Machine-learning estimates for real and hypothetical materials (not calculations):

crystal & symmetry & system & functional & surface energy [J/m2] \\
\hline
Ta2BN & P4/mmm & (001) surface & ML-r2SCAN & 1.64 \\